These notes report only estimates from a machine-learned model of what the named methods would give, not calculations or measurements. Some random noise has been added.

What does ML-predicted hybrid DFT (HSE06) give for the E_bind (neutral defects, > 0 is attractive) of a complex of gold at an interstitial site and palladium at the germanium position in zinc blende GeSi (F-43m, an ordered alloy)? 1.8 eV.
For a nitrogen–gold defect pair (N_Si–Auᵢ) in zinc-blende SiGe (chemically ordered alloy), the binding energy (positive if they attract) (between neutral defects) at the ML-predicted hybrid DFT (HSE06) level of theory is about 1.5 eV.
ML-predicted hybrid DFT (HSE06) E<sub>b</sub> for neutral pair from neutral constituents (energy released on pairing) for a Sc interstitial defect paired with a Mn interstitial defect in zincblende SiGe (alloy in an ordered configuration): 1.03 eV.
Q: What is the ML-predicted hybrid DFT (HSE06) binding energy E<sub>b</sub> (neutral pair from neutral constituents, positive if bound) for Cr on Ge's site next to Mo on Ge's site in diamond-cubic Ge (Fd-3m)? A: 1.9 eV.
The ML-predicted hybrid DFT (HSE06) data give the sequential binding energy (energy with which the preformed neutral cluster holds one further neutral interstitial) for aluminum at an interstitial site attached to a single C2V defect in elemental silicon as 5.9 eV.
If ML-predicted hybrid DFT (HSE06) is used for Ti on Ge's site next to interstitial Ti in diamond-cubic Ge (Fd-3m), the resulting binding energy (neutral defects, positive = bound) is 1.3 eV.
When one boron atom in an interstitial position added to a monovacancy with four Sn substituted in its first shell in diamond cubic Si is treated with ML-predicted hybrid DFT (HSE06), the incremental binding energy (separate cluster and interstitial minus the combined complex, all neutral) is 4.44 eV.
Question: For Ba on Ge's site next to interstitial O in zinc-blende SiGe (F-43m, an ordered alloy), what is the pair binding energy (isolated defects minus complex) for neutral pair from neutral constituents in ML-predicted hybrid DFT (HSE06)? Answer: about 1.5 eV.
